Q: What does ML-HSE06 give for the (0001) surface of ScHfSbO6 in P-31c (from the bulk band edges)?
A: The ionization energy is 9.50 eV.

Q: What does ML-r2SCAN+rVV10 give for the (0001) face of rhombohedral Sc3H6Br2Cl in #166 (from the bulk band edges)?
A: The ionization energy is 4.99 eV.

Q: What does ML-HSE06 give for the (010) surface of SrZn(SeO3)2 in P21/c (from the bulk band edges)?
A: The ionization energy is 7.62 eV.

Q: What does ML-HSE06 give for the (0 0 1) face of tetragonal SiO2 in #92 (from the bulk band edges)?
A: The ionization energy is 10.68 eV.

Task: estimate the ML-r2SCAN result for the (1 0 0) face of orthorhombic GeNbO4 in #33 (from the bulk band edges).
Answer: ionization energy 6.64 eV

Q: What does ML-r2SCAN+rVV10 give for the (1 1 2) face of tetragonal SnCdAs2 in #122 (from the bulk band edges)?
A: The ionization energy is 4.96 eV.

Q: What does ML-HSE06 give for the (10-13) face of hexagonal Ga2BaO4 in #182 (from the bulk band edges)?
A: The ionization energy is 7.21 eV.

Q: What does ML-HSE06 give for the (0 1 0) face of monoclinic Zn3V2O8 in #14 (from the bulk band edges)?
A: The ionization energy is 8.51 eV.

Task: estimate the ML-HSE06 result for the (3 1 1) face of triclinic Si3PbC2O9 in #1 (from the bulk band edges).
Answer: ionization energy 8.18 eV

Task: estimate the ML-HSE06 result for the (1 1 2) face of tetragonal In2AgAsTe2 in #119 (from the bulk band edges).
Answer: ionization energy 5.26 eV

Q: What does ML-r2SCAN give for the (10-12) face of hexagonal MgO in #194 (from the bulk band edges)?
A: The ionization energy is 5.82 eV.

Q: What does ML-r2SCAN+rVV10 give for the (0001) face of rhombohedral Cr3ScMg2Se8 in #166 (from the bulk band edges)?
A: The ionization energy is 5.47 eV.